Ca2ThTa8In6Mo4 [Pnnm] / ML-r2SCAN / shear modulus 48.3 GPa
MgSe(100) [Fm-3m]/ZrSiO4(100) [I41/amd] heterostructure / ML-r2SCAN+rVV10 with HSE06 band edges / valence-band edge of MgSe above that of ZrSiO4 3.45 eV
O11 Ti5 Tl2 [C2/m] / ML-HSE06 / estimated energy band gap 3.70 eV
La6 Pd1 Rh3 [P21/m] / ML-r2SCAN / estimated energy band gap 0.00 eV
amorphous Co66B21Hf13 / ML-r2SCAN (remark: a learned potential made the glass) / formation energy per atom -0.11 eV/atom
HgI2 [P-3m1] / ML-r2SCAN+rVV10 / E_f -0.30 eV/atom
amorphous Bi2O3–ZnO–SnO2 (29.9 mol% Bi2O3, 35.1 mol% ZnO, 35.1 mol% SnO2) / ML-r2SCAN+rVV10 (remark: a learned potential made the glass) / formation energy per atom -1.53 eV/atom
Cr3 Mn6 Na6 S22 W2 [P-1] / ML-r2SCAN / ion-clamped dielectric constant 9.1